formula & functional & interface energy per unit area [J/m^2] \\
\hline
BaGe on InGaAs2(110) & ML-DFT-r2SCAN & -0.39 \\
WNi4 on diamond(111) & ML-DFT-r2SCAN & 3.32 \\
PdIn on In2AsP(001) & ML-DFT-r2SCAN & 0.80 \\
α-FeSi$_2$/InGaAs$_2$(001) interface & ML-DFT-r2SCAN & 1.84 \\
HfGa3 on α-Ga2O3(0001) & ML-DFT-r2SCAN & -0.54 \\
ZrNi/diamond(110) interface & ML-DFT-r2SCAN & 3.25 \\
TiSi/F-terminated diamond(110) interface & ML-DFT-r2SCAN & -3.44 \\
AuSb$_2$/GaN(10$\bar{1}$0) interface & ML-DFT-r2SCAN & 1.53 \\